# A fitted model's guesses for real and hypothetical materials (not simulated directly)

Formula & Symmetry & Functional & Result \\
\hline
trirutile WTaLiO$_6$ & - & ML-r²SCAN & Poisson's ratio (μ) 0.262 \\
Mn16Al3GaMo9W3 & R-3 & ML-r²SCAN & spin polarisation at the Fermi level 1 % \\